Task: estimate the ML-r2SCAN result for Al4Te3S (space group P63mc).
Answer: effective mass of holes 0.47 m_0

Task: estimate the ML-r2SCAN result for SrCuIn5 (space group I4/mmm).
Answer: free-carrier plasma frequency 5.79 eV

Q: What does ML-r²SCAN+rVV10 give for Sr3Th3NpN8(01-18) surface (space group R-3m)?
A: The ionization potential is 2.57 eV.

Task: estimate the ML-r²SCAN+rVV10 result for Ca2BeBiSb (space group P21/m).
Answer: effective mass of holes 0.214 m_0

Q: What does ML-r2SCAN give for S in dilute solid solution in Mn (space group Fm-3m)?
A: The impurity solution energy relative to its pure element is -0.18 eV.

Task: estimate the ML-r²SCAN+rVV10 result for molybdenum ditelluride monolayer/cobalt disilicide (110).
Answer: unrelaxed work of separation W_sep 0.82 J m⁻²

Task: estimate the ML-PBEsol result for Mo5Ir (space group P4/mmm).
Answer: electron-phonon resistivity at 300 K 21.7 micro-ohm cm

Q: What does ML-r²SCAN+rVV10 with HSE06 band edges give for a missing P atom in Ba2SrAl2P4 (space group C2/m) (remark: further charges may be stable)?
A: The ε(+1/0) − Ev is 0.98 eV.

Q: What does ML-r2SCAN give for SnAs2S6 (space group Fmm2)?
A: The high-frequency dielectric constant is 5.77.

Task: estimate the ML-r²SCAN+rVV10 result for H29C34S2Cl3O4 (space group P-1).
Answer: predicted VBM–CBM gap 2.55 eV

Q: What does ML-r2SCAN give for Sr2Rh2Ga3 (space group C2/m)?
A: The free-carrier plasma frequency is 3.53 eV.

Task: estimate the ML-r2SCAN result for Mn3Mo/a-Al2O3 (remark: a learned potential made the glass; this method failed a lab check).
Answer: effective workfunction Φ_eff 4.12 eV

Q: What does ML-r²SCAN with HSE06 band edges give for vanadium on the Mg site in Mg3V2O8 (space group R-3m) (in the growth limit that most favours this defect) (remark: further charges may be stable)?
A: The energy of defect formation with the Fermi level at the gap centre is 0.12 eV.

Q: What does ML-r²SCAN+rVV10 give for a-Zn0.91Mg0.09Ox (remark: a learned potential made the glass)?
A: The energy of formation ΔEf is -1.63 eV per atom.

Task: estimate the ML-HSE06+SOC result for the interface of aluminum phosphide with GaAs0.125P0.875 on a (001) Al0.375Ga0.625P substrate (remark: this method failed a lab check).
Answer: valence band offset Ev(AlP) − Ev(GaAs0.125P0.875) -0.71 eV

Task: estimate the ML-r2SCAN result for the (10-13) surface of CaInGa (space group P63mc).
Answer: work function Φ 3.46 eV

Q: What does ML-r2SCAN give for V6NiIr (space group Pm-3)?
A: The electron-phonon resistivity at 300 K is 51 micro-ohm cm.

Q: What does ML-r²SCAN with HSE06's shift give for amorphous Zn40P38Ge22 oxide (remark: a learned potential made the glass; this method failed a lab check)?
A: The predicted Tauc optical gap is 4.74 eV.

Q: What does ML-r2SCAN give for BaPt (space group Cmcm)?
A: The electron-phonon resistivity at 300 K is 40.2 micro-ohm cm.

Q: What does ML-r²SCAN+rVV10 give for barium (110) on top of sodium tantalate (120) (remark: this method failed a lab check)?
A: The work of separation is 1.32 J m⁻².

Task: estimate the ML-r2SCAN result for ErNi2ScO5 (space group Pbam).
Answer: high-frequency dielectric constant 5.14

Task: estimate the ML-r2SCAN result for Hf8Ga8Ni8TePd7 (space group Pmma).
Answer: free-carrier plasma frequency 2.47 eV

Task: estimate the ML-DD-RSH-CAM result for Cl replacing Se in W2SeS3 (space group Pm) (remark: further charges may be stable).
Answer: ε(+1/0) − Ev 1.18 eV

Q: What does ML-r²SCAN+rVV10 with HSE06 band edges give for I4/mcm CoSn2(110) on R-3m CuFeO2(11-20) (remark: this method failed a lab check)?
A: The electron Schottky barrier is 0.84 eV.